crystal & theory & remark & ΔE_form [eV/atom] \\
\hline
amorphous 87SiO2–11.3Ta2O5–1.7Sc2O3 (mol%) & ML-r²SCAN & a learned potential made the glass & -2.95 \\
a-Si0.69Ti0.31O1.063N0.624 & ML-r²SCAN & a learned potential made the glass & -2.18 \\